Estimated by a model fitted to DFT

Q: What does surrogate r2SCAN give for As migration by the vacancy mechanism in Si2N2O (Cmc21) (orthorhombic, on N's site, paired with a vacancy of N, charge -1)?
A: The migration barrier is 4.48 eV.

Task: estimate the estimated r2SCAN result for diffusing Mn interstitials carrying total charge +1 in Y2O3 (Ia-3) (bixbyite).
Answer: long-range migration barrier 0.79 eV

Q: What does ML-r2SCAN give for Hf_i^+2 in ZnSe (zinc-blende)?
A: The energy barrier for diffusion (excluding formation) is 1.47 eV.

Q: What does surrogate r2SCAN give for the +1 state of interstitial In in zircon, ZrSiO4?
A: The energy barrier for diffusion (excluding formation) is 0.19 eV.

Task: estimate the ML-estimated r2SCAN result for migration of interstitial F in Al2O3 (C2/m) (θ-phase, charge +1).
Answer: rate-limiting migration barrier 1.31 eV

Q: What does ML-estimated r2SCAN give for Au migration by the vacancy mechanism in TaN (P-6m2) (WC-type, on N's site, paired with a vacancy of N)?
A: The activation energy for migration is 4.9 eV.

Q: What does ML-r2SCAN give for interstitially diffusing Mn carrying total charge 0 in SnO (P4/nmm) (tetragonal)?
A: The energy barrier for diffusion (excluding formation) is 0.72 eV.

Q: What does ML-estimated HSE06 give for N_O bound to a nearest-neighbour O vacancy [+1] in HfO2 (polar orthorhombic)?
A: The migration enthalpy is 1.35 eV.

Task: estimate the estimated r2SCAN result for Zr migration by the vacancy mechanism in GaSb (F-43m) (zinc-blende, on Ga's site, paired with a vacancy of Ga, charge +1).
Answer: kinetic barrier to long-range diffusion 1.86 eV

Task: estimate the ML-estimated r2SCAN result for migration of interstitial platinum in WSe2 (P63/mmc) (bulk 2H, charge 0).
Answer: migration barrier 1.24 eV

Q: What does surrogate HSE06 give for Sb interstitial carrying total charge +5 in Cu2O (cuprite)?
A: The diffusion barrier is 1.62 eV.

Q: What does ML-estimated r2SCAN give for diffusing Ar interstitials, q = 0 in AlN (P63mc) (wurtzite)?
A: The hopping barrier for long-range diffusion is 0.88 eV.

Q: What does surrogate r2SCAN give for Te_O–V_O pair, q = 0 in BeO (wurtzite)?
A: The migration enthalpy is 5.55 eV.

Task: estimate the ML-HSE06 result for Pt migration by the interstitial mechanism in LiTaO3 (R3c) (rhombohedral, charge 0).
Answer: hopping barrier for long-range diffusion 1.32 eV

Task: estimate the ML-r2SCAN result for Sb migration by the vacancy mechanism in C (Fd-3m) (diamond-cubic, on C's site, paired with a vacancy of C, charge 0).
Answer: migration barrier 10.28 eV

Task: estimate the surrogate r2SCAN result for Ru migration by the interstitial mechanism in HfSiO4 (I41/amd) (zircon-type, charge 0).
Answer: migration barrier 0.98 eV

Q: What does ML-predicted r2SCAN give for C_i carrying total charge 0 in wurtzite ZnO?
A: The diffusion barrier is 1.47 eV.

Q: What does surrogate HSE06 give for the Sb_Si-V_Si pair [-2] in Si (Fd-3m) (diamond-cubic)?
A: The kinetic barrier to long-range diffusion is 1.32 eV.

Q: What does surrogate r2SCAN give for substitutional Pd on the N sublattice diffusing with a N vacancy in rock-salt ZrN?
A: The migration barrier is 4.09 eV.

Q: What does ML-estimated r2SCAN give for Pd_i, q = 0 in LaAlO3 (rhombohedral)?
A: The migration barrier is 1.29 eV.

Task: estimate the estimated HSE06 result for substitutional Te on the O sublattice diffusing with a O vacancy with charge +2 in ZrO2 (monoclinic).
Answer: migration energy 2.7 eV

Q: What does ML-predicted r2SCAN give for Te_Ir + V_Ir complex in Ir (fcc)?
A: The long-range migration barrier is 2.43 eV.

Q: What does ML-predicted r2SCAN give for C interstitial in charge state +2 in BAs (zinc-blende)?
A: The kinetic barrier to long-range diffusion is 1.21 eV.

Task: estimate the ML-estimated r2SCAN result for He on interstitial sites in fluorite-type CoSi2.
Answer: kinetic barrier to long-range diffusion 0.28 eV